Calculated results with some random noise added

At the approximate HSE06 level, nitrogen replacing an oxygen atom paired with a Zn_In substitution in c-In2O3 (remark: at or just beyond a band edge in HSE06) shows a transition level above valence band (-1/-2) of 2.42 eV. At the approximate HSE06 level, Al occupying one Si site as a nearest neighbour of substitutional B on the C site in 3C-SiC (F-43m) shows an energy gain upon Al_Si(-1) + B_C(-1) → Al_Si–B_C(-2) of -0.91 eV.